A neutral Mn vacancy in Mn2O7Au3 (Fmmm) (Mn-rich) was studied in ML-r2SCAN, where its formation energy E_f equals 6.50 eV.
Within ML-r2SCAN, a neutral N monovacancy in SnZn₈N₆ (C2/m) (N-rich regime) is found to have a formation energy E_f of -0.03 eV.
A neutral Se vacancy in MgCuSeF (P4/nmm) (Se-rich) was studied in ML-r2SCAN, where its formation energy E_f equals 2.57 eV.
A neutral O monovacancy in CuIrO₄ (Cmmm) (O-rich regime) was studied in ML-r2SCAN, where its formation energy E_f equals 1.78 eV.
Within ML-r2SCAN, a neutral Hf vacancy in HfAs (P63/mmc) (Hf-rich) is found to have a formation energy E_f of 1.62 eV.
A neutral O monovacancy in Bi₃LaO₆ (R3̄) (O-rich regime) was studied in ML-r2SCAN+rVV10, where its formation energy E_f equals 3.35 eV.
Within ML-r2SCAN, a neutral O monovacancy in Ba₂Cr₂Ti₄O₁₃ (C2/m) (O-rich regime) is found to have a formation energy E_f of 5.15 eV.
A neutral Ba monovacancy in KBaPrWO₆ (F4̄3m) (Ba-rich regime) was studied in ML-r2SCAN+U, where its formation energy E_f equals 9.30 eV.
Within ML-r2SCAN+U, a neutral Ba vacancy in Ba3Mn2S8 (R-3m) (Ba-rich) is found to have a formation energy E_f of 6.55 eV.
A neutral Th vacancy in Th8C4O (P3m1) (Th-rich) was studied in ML-r2SCAN, where its formation energy E_f equals 2.10 eV.
A neutral N monovacancy in Hf₃TiN (Cmcm) (N-rich regime) was studied in ML-r2SCAN, where its formation energy E_f equals 4.47 eV.
Within ML-HSE06, a neutral O monovacancy in BaLaZnNbO₆ (P1) (O-rich regime) is found to have a formation energy E_f of 5.44 eV.
Within ML-r2SCAN+rVV10, a neutral Au vacancy in BaLuAuSe3 (Cmcm) (Au-rich) is found to have a formation energy E_f of 0.63 eV.
Within ML-r2SCAN, a neutral Sb monovacancy in CaSb₂O₄ (P4₂/mbc) (Sb-rich regime) is found to have a formation energy E_f of 5.33 eV.
Within ML-r2SCAN, a neutral O monovacancy in Zr₉Ta₂C₁₀O₂ (P4/m) (O-rich regime) is found to have a formation energy E_f of 5.35 eV.
A neutral O monovacancy in aluminum orthovanadate (P3₁21) (O-rich regime) was studied in ML-r2SCAN+rVV10, where its formation energy E_f equals 5.51 eV.
A neutral O monovacancy in BiMgO₃ (R3̄c) (O-rich regime) was studied in ML-r2SCAN, where its formation energy E_f equals 1.22 eV.
Within ML-r2SCAN, a neutral Mg monovacancy in MgPt₅Zn₂ (I4/mmm) (Mg-rich regime) is found to have a formation energy E_f of 3.15 eV.
A neutral Rh monovacancy in Ti₆Rh₂Al (C2/m) (Rh-rich regime) was studied in ML-r2SCAN, where its formation energy E_f equals 3.45 eV.
Within ML-HSE06+D3, a neutral S monovacancy in BiMnIn₂S₆ (P2₁/m) (S-rich regime) is found to have a formation energy E_f of 1.00 eV.
A neutral Te monovacancy in V₆Si₇Te₁₇ (R3̄) (Te-rich regime) was studied in ML-r2SCAN, where its formation energy E_f equals 2.22 eV.
A neutral S monovacancy in Ni₆GeS₅ (C2/m) (S-rich regime) was studied in ML-r2SCAN, where its formation energy E_f equals 2.30 eV.
Within ML-r2SCAN, a neutral Ag monovacancy in Ba₂Mg₃AgGe₄ (P4̄m2) (Ag-rich regime) is found to have a formation energy E_f of 0.89 eV.
Within ML-r2SCAN, a neutral La monovacancy in Nb₅La₄ (P6₃/mcm) (La-rich regime) is found to have a formation energy E_f of 1.81 eV.